Surrogate-model predictions

- Nb(110) on W2C(101) (ζ-Fe2N structure): estimated r2SCAN+rVV10 (remark: this method has passed no lab check, and failed one on pairs that react) work of separation (WoS) 4.74 J m-2
- Hf<sub>2</sub>Ge(101)/Er<sub>2</sub>O<sub>2</sub>Se(0001) interface: estimated r2SCAN+rVV10 (remark: this method failed a lab check: work of separation) work of interfacial separation 1.81 J m-2
- ZrRh<sub>3</sub>(111)/Na<sub>3</sub>P(10-10) interface: estimated r2SCAN+rVV10 (remark: this method failed a lab check: work of separation) work of interfacial separation 1.44 J m-2
- R-3m NaRhO2(0001) on P63mc GaN(0001)A: estimated r2SCAN+rVV10 work of interfacial separation 1.48 J m-2
- Fm-3m Na2S(111) on Pnma BaCu2S2(001): estimated r2SCAN+rVV10 work of interfacial separation 0.61 J m-2
- NiAl(110)/RbLaO<sub>2</sub>(0001) interface: estimated r2SCAN+rVV10 (remark: this method failed a lab check: work of separation) work of interfacial separation 0.45 J m-2
- SrGa<sub>4</sub>(112)/LaMg(100) interface: estimated r2SCAN+rVV10 work of interfacial separation 1.81 J m-2
- Rh(100)/BaSnO<sub>3</sub>(100) interface: estimated r2SCAN+rVV10 (remark: this method failed a lab check: work of separation) work of interfacial separation 2.34 J m-2